Estimates, from a fitted model

Columns: ML-estimated bulk modulus [gigapascals]; ML-estimated highest Γ-point phonon frequency [cm⁻¹]; ML-estimated room-temperature thermal conductivity [W/mK]
LaCd0.2Co4.8: 110 275 13
Ni2Mo3C0.47N0.53: 340 627 10
Pd0.1Zn0.9: 90 228 58
Os0.75Ru0.25: 380 227 100
P4H4NClO6: 18 2510 1.9
In1 Pt2 Y1: 130 184 23
O7 Sc2 Ti2: 200 818 3.2
dipotassium tetratungstate: 100 1025 3.3
Hg0.9Cd0.1Te: 44 151 0.9
Zr0.64Ti0.36N0.97: 250 551 54
Mn5Si0.17P0.83B2: 170 667 11
In1 Ir1 S1: 130 350 7.9
F2 Se1: 16 594 1.6
LaFeSe3: 64 244 1.1
Pd0.25Pt0.75S2: 50 361 44
Bi2 O8 Si2 Sr1: 71 996 1.4
SrCu2: 49 200 62
Bi4 O10 Pb1 Te1: 77 700 0.9
B1 O4 V1: 34 1224 11
Ba0.03Co0.97O: 160 421 7.0
La1 O8 Pr3 Si1: 130 841 1.6
Sr3Ni3Cu3Co2O12: 110 640 3.1
Ba2 Br1: 20 108 7.0
Ga2Al4S9: 49 499 2.3
Ag4 Se4 Sn1: 36 229 0.23
F1 Hf1 N1: 180 710 6.2
KSb3: 16 193 1.2
Cu2.207Zn0.836Cd0.209Ge1.002S4: 80 395 2.5
As1 Ca1 F1 Zn1: 66 320 2.7
As2 Ga2 Se7 Sr1: 29 316 0.65
As1 Co1 F1 Zn1: 90 357 8
cobalt tetraboride: 240 963 34